Estimates for ideal, clean interfaces

| Compound | Method | Remark | Ideal work of separation [J m⁻²] |
|---|---|---|---|
| zinc-blende BeTe(110) with a fcc Ni(110) overlayer | ML-r2SCAN+rVV10 | this method failed a lab check: work of separation | 1.9 |